# Surrogate-model predictions for real and hypothetical materials (not simulated directly)

Crystal  Space group  Method  Predicted bandgap [eV]
AgTe$_{3}$O$_{8}$  P-1  ML-HSE06  2.24